Ca2SnGeN4 [Pmn21], Ge on Ca's site; ML-HSE06 hybrid DFT (remark: further charges may be stable); transition level above valence band (0/-1): 2.43 eV
R-3c Ni3C(01-12) on Cmcm ZrSi2(021); ML-r2SCAN+rVV10 (remark: this method failed a lab check); work of separation: 4.10 J/m²
InAs/Hg0.3125Zn0.6875Se0.125Te0.875 heterojunction, strained to InP (001); ML-HSE06+SOC (remark: this method failed a lab check); hole barrier from the first layer into the second: -0.16 eV
MgCdS2 [Pmc21], neutral S vacancy, S-rich; ML-r2SCAN+rVV10; defect formation energy: 3.46 eV